1. Rb2S2 (Pbam): ML-r2SCAN+rVV10 shifted to the HSE06 gap long-wavelength Δn 0.158
2. trigonal Rb2Ti3Fe2Rh2Cl24 (No. 157): ML-r2SCAN+U+rVV10 shifted to the HSE06 gap long-wavelength Δn 0.059
3. tetragonal Sr3PBrCl2 (No. 123): ML-r2SCAN+rVV10 shifted to the HSE06 gap long-wavelength Δn 0.043
4. orthorhombic Ra3V2CrS9 (No. 62): ML-r2SCAN shifted to the HSE06 gap long-wavelength Δn 0.231